# Machine-learning estimates for real and hypothetical materials (not first-principles results)

ML-r²SCAN run on LaYTeO6(001) slab [#2] finished: valence band maximum below the vacuum level = 5.7 eV
ML-r2SCAN+rVV10 run on Cd4ZnSe5 [I-4], (210) surface finished: valence band maximum below the vacuum level = 5.9 eV
ML-r²SCAN run on Pb2HfRuO6(111) slab [#12] finished: valence band maximum below the vacuum level = 4.5 eV
ML-r2SCAN+rVV10 run on ordered CdSe0.5S0.5(010) slab [#8] finished: valence band maximum below the vacuum level = 6.1 eV
ML-r2SCAN+rVV10 run on ruthenium disulphide (RuS2) [#205], (100) surface plane finished: valence band maximum below the vacuum level = 5.2 eV
ML-r²SCAN run on NaZnSiO3(OH) [#19], (110) surface plane finished: valence band maximum below the vacuum level = 6.0 eV
ML-r2SCAN+U run on LiHoP2O7(201) slab [#5] (remark: 4f levels left out) finished: valence band maximum below the vacuum level = 7.3 eV
ML-r2SCAN+rVV10 run on Y2SiSe5 [Pnma], (001) surface finished: valence band maximum below the vacuum level = 6.1 eV
ML-r2SCAN+rVV10 run on Gd(SH)3(21-31) slab [#176] finished: valence band maximum below the vacuum level = 5.9 eV
ML-r²SCAN run on Ge5Nb2O12 [C2/m], (11-2) surface finished: valence band maximum below the vacuum level = 6.2 eV
ML-r²SCAN run on Na3IH7(211) slab [#136] finished: valence band maximum below the vacuum level = 5.3 eV
ML-r2SCAN+rVV10 run on pyrochlore Dy2Hf2O7(310) slab (remark: 4f levels left out) finished: valence band maximum below the vacuum level = 5.4 eV
ML-r²SCAN run on BiScCl6(10-10) slab [#163] finished: valence band maximum below the vacuum level = 8.1 eV
ML-r2SCAN+rVV10 run on TlInF4(10-1) slab [#11] finished: valence band maximum below the vacuum level = 6.7 eV
ML-r²SCAN run on Mg3Ta2O8(131) slab [#64] finished: valence band maximum below the vacuum level = 7.2 eV
ML-r2SCAN+rVV10 run on C11H13F3O7(001) slab [#4] finished: valence band maximum below the vacuum level = 6.5 eV
ML-r2SCAN+rVV10 run on BaSrSb2O7(110) slab [#227] finished: valence band maximum below the vacuum level = 5.5 eV
ML-r²SCAN run on La2SiTeSe2S2 [Pbcm], (010) surface finished: valence band maximum below the vacuum level = 5.5 eV
ML-r²SCAN run on sodium tetrachlorobismuthate (NaBiCl4) [#14], (001) surface plane finished: valence band maximum below the vacuum level = 7.8 eV
ML-r²SCAN run on Cs6Ti2O7 [P42/ncm], (100) surface finished: valence band maximum below the vacuum level = 2.9 eV
ML-r²SCAN run on Ca9Hg3Pb4S16(103) slab [#121] finished: valence band maximum below the vacuum level = 4.7 eV
ML-r²SCAN run on KHg(SCN)3 [P21/m], (011) surface finished: valence band maximum below the vacuum level = 6.3 eV
ML-r2SCAN+rVV10 run on Ge2Se3 [P-31m], (0001) surface finished: valence band maximum below the vacuum level = 5.9 eV
ML-r2SCAN+rVV10 run on K2HgTiTe4 [C2/c], (111) surface finished: valence band maximum below the vacuum level = 4.5 eV
ML-r2SCAN+rVV10 run on RbScTe2(01-12) slab [#164] finished: valence band maximum below the vacuum level = 4.3 eV
ML-r2SCAN+rVV10 run on Y2ScInS6(10-14) slab [#146] finished: valence band maximum below the vacuum level = 6.1 eV
ML-r2SCAN+rVV10 run on RbBi2O2(PO4) [#33], (110) surface plane finished: valence band maximum below the vacuum level = 5.2 eV
ML-r²SCAN run on CuZn2GaSe4(001) slab [#111] finished: valence band maximum below the vacuum level = 5.1 eV
ML-r2SCAN+rVV10 run on GeN2Br2(30-1) slab [#12] finished: valence band maximum below the vacuum level = 6.3 eV
ML-r2SCAN+rVV10 run on Li2InGaS4(010) slab [#8] finished: valence band maximum below the vacuum level = 6.3 eV
ML-r2SCAN+rVV10 run on Ca12Hg6Sb4As2S9(102) slab [#12] finished: valence band maximum below the vacuum level = 3.9 eV
ML-r²SCAN run on MgGa12O19(10-12) slab [#194] finished: valence band maximum below the vacuum level = 6.2 eV